Predictions of a model fitted to DFT for materials that may not exist (not simulated directly)

[ML-r²SCAN] Mo2Hg2O7 (P2/c): formation energy per atom = -1.62 eV per atom